Surrogate-model predictions

Calculations on Fm-3m Cu(111) on R-3m Bi2Se3(0001) with ML-estimated r2SCAN+rVV10 (remark: this method failed a lab check: work of separation) yield a work of separation of 0.96 J/m².

Calculations on monoclinic Co₂Al₉(001) deposited on face-centered cubic Ni(111) with ML-estimated r2SCAN+rVV10 yield a work of separation of 4.15 J/m².

Calculations on CrB-type TaB(001) deposited on hexagonal LaGa₂(10-11) with ML-estimated r2SCAN+rVV10 yield a work of separation of 2.77 J/m².

Calculations on rhombohedral RbTbSe₂(11-20) deposited on trigonal HfS₂(0001) with ML-estimated r2SCAN+rVV10 yield a work of separation of 0.37 J/m².